Surrogate-model predictions

Q: What does surrogate hybrid DFT (HSE06) give for a W–C defect pair (W_Hf–Cᵢ) in m-HfO₂ (remark: shallow levels aren't counted)?
A: The (+5/+4) thermodynamic transition level above the valence band edge is 2.16 eV.

Task: estimate the ML-predicted hybrid DFT (HSE06) result for an Ag–Si defect pair (Ag_Ga–Si_Ga) in GaN (remark: shallow levels aren't counted).
Answer: (0/-1) thermodynamic transition level above the valence band edge 1.25 eV

Q: What does estimated hybrid DFT (HSE06) give for a complex of Pd replacing C and vanadium replacing Si in 4H-SiC?
A: The association energy (positive if bound) for neutral defects is 1.52 eV.

Task: estimate the ML-hybrid DFT (HSE06) result for a C–Cr defect pair (C_O–Crᵢ) in α-Al₂O₃.
Answer: association energy (positive if bound) for (C_O–Crᵢ)⁻² formed from C_O⁻² + Crᵢ⁰ 1.07 eV